Machine-learning estimates, not calculations

{"formula": "C-type Y2O3", "case": "Se–C defect pair (Se_O–C_O)", "xc": "ML-HSE06", "binding energy of the complex for (C_O-Se_O)[+6] formed from C_O[+6] + Se_O[0] (positive = bound) [eV]": 1.17}
{"formula": "monoclinic HfO2", "sg": "P21/c", "case": "Be on Hf's site next to a vacancy of O", "xc": "ML-HSE06", "binding energy of the complex for (Be_Hf-v_O)[+2] formed from Be_Hf[0] + v_O[+2] (positive = bound) [eV]": 1.67}
{"formula": "anatase TiO2", "sg": "#141", "case": "F–Ba defect pair (F_i–Ba_Ti)", "xc": "ML-HSE06", "binding energy of the complex for (Ba_Ti-F_i)[−1] formed from Ba_Ti[0] + F_i[−1] (positive = bound) [eV]": 1.16}
{"formula": "bixbyite In2O3", "sg": "#206", "case": "N–Te defect pair (N_i–Te_O)", "xc": "surrogate HSE06", "binding energy of the complex for (Te_O-N_i)[+6] formed from Te_O[+4] + N_i[+2] (positive = bound) [eV]": -1.14}